# Estimates from a network trained on simulations for possibly hypothetical materials (not calculations)

[ML-r²SCAN+rVV10] Hf1 O1 Te1 in P2_1/m, no. 11: predicted energy gap = 0.55 eV
[ML-r²SCAN] Ag1 Hf3 Ni2 Sc6 in F-43m, no. 216: predicted energy gap = 0.00 eV
[ML-r²SCAN] Mo2 Ni9 Pt1 Zn6 in P4/mmm, no. 123: predicted energy gap = 0.00 eV
[ML-r²SCAN] Ni8 Sb2 Si1 in Immm, no. 71: predicted energy gap = 0.00 eV
[ML-r²SCAN+rVV10] Cd2 Sc1 Si1 in P-3m1, no. 164: predicted energy gap = 0.00 eV
[ML-r²SCAN+rVV10] Al3 Cs11 O5 in C2/m, no. 12: predicted energy gap = 0.00 eV
[ML-r²SCAN] Ag3 Ge2 Na1 O6 in P1, no. 1: predicted energy gap = 0.69 eV
[ML-r²SCAN] Bi3 Mg8 Sc12 Zr1 in P4/mmm, no. 123: predicted energy gap = 0.00 eV